Approximate values from a learned model for known or invented materials (not calculations).

When monoclinic FrNb(AsO₄)₂ (C2/m) is calculated with ML-r2SCAN, the average electron effective mass is 1.23 mₑ.
We ran ML-r²SCAN+rVV10 on orthorhombic Rb₂P (Fdd2) and found that its average electron effective mass is 0.43 mₑ.